Estimates, from a fitted model

# ML-estimated static dielectric constant; ML-estimated average volume per atom [Å³]
CeNa8O6 (R-3) = 10.3 14.2
RbCl0.2F0.8 = 6.0 26
TiTaEuS6 = 36.0 21
Au4LaO12Sr2Ta = 12.7 14.7
Ba2YbNbCe0.0153Tm0.0027O6.036 = 34.4 14.7
Ga2PdSe2O10 = 6.6 13.8
Hf0.89Y0.11O1.943 = 23.9 11.7
V2LaCu4CsO11 = 10.9 13.7
PbTi0.83Pt0.17O3 = 147 12.9
LaBa2SbSe6 = 26.4 30
CaMg0.95Cd0.05GeO4 = 8.3 13.1
Ba2Ce0.018YbNb0.8Ta0.2O6.036 = 33.9 14.7
Pd2AlNaO4 = 10.0 11.1
AgY(MoO4)2 = 12.4 13.3
MgTa2SiSnO10 = 17.0 11.5
HTaGe3O9 = 9.2 13.4
Na1.7Cs0.3ZrF6 = 6.8 14.9
Bi3NdBa4O10 = 32.0 18.9
Co3YCu4O10 = 17.1 9.9
FeMg2Al2Sr3N6 = 15.3 14.2
ZnZrB2O6 = 12.8 9.8
Fe4Co6SeS12 = 17.4 15.4
NbO6TbTe = 19.8 13.7
Pb0.85Cd0.15F2 (Fm-3m) = 27.2 16.5
RbC9I3F7 = 4.35 18.0
Cs2CdO2 = 12.4 24
Rb5Li6Lu11O22 (C2) = 13.4 14.0
Bi0.27Y0.73VO4 = 18.7 13.5
HgH3I2Br3 = 7.6 27
Pd2GaSr4N5 = 15.1 17.3
Ba2HoNbCe0.0045V0.0135O6.04 = 39.3 15.0
CsAlGeO4 = 6.7 17.2